Estimates, from a fitted model

# ML-estimated optical dielectric constant; ML-estimated point of fusion [K]; ML-estimated thermal conductivity κ [W/(m K)]; ML-estimated static dielectric constant
AlTe = 7.8 1198 7.9 10.0
GeSb2S6 = 8 816 1.60 38.2
potassium calcium phosphide (KCaP) = 5.2 1387 2.80 11.3
TiMo2S8 = 8 953 2.15 12.4
chromium iron copper sulfide (Cr2Fe0.9Cu0.1S4) = 12 1597 2.79 20.8
FeTe0.53S0.47 = 11 1277 3.27 15.6
RbTaSe2O7 = 3.5 1145 1.53 19.6
manganese diphosphide = 18 1405 13.6 27.5
iron copper iridium sulfide (Fe0.7Cu0.3Ir2S4) = 15 1517 4.71 15.4
lithium europium zinc phosphide (LiEu4Zn3P5) = 11 1541 2.09 17.6
Ga2CuO4 = 4.0 1599 6.2 10.9
CdTe0.1Se0.9 = 6.4 1438 3.19 10.1
As2GeS6 (R3, no. 146) = 6.2 672 2.40 10.8
CoSe5Ta2 = 19 1441 2.67 23.5
potassium calcium fluoride = 1.9 1409 4.44 7.1
SrNdSi4N7 (P63mc, no. 186) = 4.8 2204 4.68 14.6
Mg4SnS6 = 5.1 1441 1.75 11.9
Na2CaSe2O8 = 2.7 1002 1.58 8.3
indium platinum oxide (In2PtO4) = 5.3 1773 6.5 12.2
P-62m S6NiBi2 = 13 973 2.06 36.3
Pt0.25Zn1.75Si = 14 970 19.1 21.7
Sr3In(BO3)3 = 3.0 1768 2.05 9.8
MgIN3 = 3.5 795 3.45 6.4
ordered Hg0.2Zn0.8S = 5.6 1555 2.18 9.8
ScI3 = 4.8 1009 1.24 7.4
NaNbGeS5 = 6.8 1027 1.34 18.0
Ba2ZnS1.5Se0.5Cl2 = 4.1 1256 0.87 10.9
Lu2CuSi4O12 (P-1, no. 2) = 2.8 1768 4.44 7.4
GdIF6 = 2.4 683 1.10 5.9
aluminum gallium indium arsenide (Al0.12Ga0.38In0.5As) = 11 1220 5.0 13.7
Al0.2In0.8N = 6.0 1779 22.6 11.4
GaLiI4O12 = 4.0 748 1.12 10.9